Surrogate-model predictions for real and hypothetical materials

formula, space group, case, functional, remark, result
BaGeAs2, I-42d, -, ML-r2SCAN+rVV10, -, effective mass of a hole (m*h) 0.293 m0
Pb (001) on a CaF2 (111) (fluorite structure) substrate, -, -, ML-r2SCAN+rVV10 with HSE06 band edges, -, n-type barrier height 3.69 eV
Ca2Ni2Ag, "C2/c, #15", -, ML-r2SCAN, -, predicted bandgap energy 0.00 eV
Mg2SiO4, "P21/c, #14", 300 K, ML-r2SCAN, -, lattice thermal conductivity κl in the absence of isotopic disorder 5.0 W/(m K)
KNbO3/CaZr0.75Ti0.25O3 on NaNbO3(001), -, -, an ML model of a dielectric-dependent hybrid + spin-orbit coupling, this method failed a lab check, band offset CBM(CaZr0.75Ti0.25O3) − CBM(KNbO3) 1.86 eV
Tl solute in Co at 600 K, -, -, ML-r2SCAN, -, grain-boundary segregation free energy ΔG_seg -0.93 eV
ordered Al3SbSe4.5S0.5(01-12) surface, "P3m1, #156", -, ML-r2SCAN+rVV10, -, specific surface energy 0.58 J/m²
La3Ge5, P-62c, (0001) surface, ML-r2SCAN, -, WF 3.34 eV